We used a machine-learned model to estimate what the named method would give for every value below; these are not calculations or measurements. Some random noise has been added.

The estimated r2SCAN number for the dopant segregation energy (best interface site relative to the semiconductor interior, negative if the interface is preferred) of a single Zn atom replacing Si sitting between the TaB2 (AlB2 type) film and the SiGe(110) surface (remark: an idealized interface) is -1.2 eV.
We report the estimated r2SCAN dopant segregation energy (positive if the dopant prefers the semiconductor interior to every interface site) for the NbN/Si(001) interface with an interstitial Pd atom (remark: an idealized interface) as -0.9 eV.
As for the 1NN complex of interstitial F with interstitial Sc in LaAlO3, the association energy (energy released on pairing, with all species neutral) with estimated HSE06 comes out at 5.3 eV.
For the energy of segregation (dopant at the optimal interface site minus dopant in the semiconductor) of the VSi2/SiGe(001) heterointerface hosting the C_i defect (remark: an idealized interface), estimated r2SCAN yields about -2.5 eV.
The segregation energy for vanadium at an interstitial site at the interface between ZrSi2 and Si(110) (remark: an idealized interface), according to estimated r2SCAN, is -2.3 eV.
[estimated r2SCAN] The interfacial work of separation for the CuPd(110)/β-YF3-type YF3(001) stack with S impurities at 9.2e14 cm⁻² between the layers (remark: not checked against measurements) is about 0.0 J/m2.
The work of separation (relaxed separated slabs minus the joined interface, per unit area, with the impurity on its preferred side) for Ag(001)/TiN(001) (rock salt structure) with Al at a dose of 1.4e15 cm^-2 between film and substrate (remark: not checked against measurements), according to estimated r2SCAN, is 1.3 J/m².
With exchange and correlation described by estimated r2SCAN+rVV10, the work of separation (relaxed separated slabs minus the joined interface, per unit area, with the impurity on its preferred side) for Ir(111)/KCl(001) (rock salt structure) with S at 1/2 monolayer coverage between film and substrate (remark: this method failed a lab check: a work of adhesion's change between two substrates) is about 0.41 J/m².
In the estimated HSE06 description of litharge-type SnO in which the Sn vacancy has captured interstitial S, the neutral complex binding energy is 0.85 eV.
With estimated r2SCAN, the best-site segregation energy for the HfSi/SiGe(001) interface with one S atom in place of a host Si atom (remark: an idealized interface) is about -3.2 eV.
Result for the 1NN complex of Si at a site normally held by Al with a single Ni interstitial in θ-Al2O3 (remark: all defects neutral), estimated HSE06 level, defect-pair binding energy: 1.0 eV.
We report the estimated r2SCAN interface segregation energy (lowest-energy interface site minus semiconductor bulk site) for an interface between LaGe and Ge(110) containing one Au atom in an interstitial position (remark: an idealized interface) as -2.4 eV.
Q: What is the estimated HSE06 pair binding energy (neutral charge states, negative if unbound) for Ge (Fd-3m) with one Pd atom in an interstitial position sitting right next to a substitutional Co atom? A: 1.3 eV.
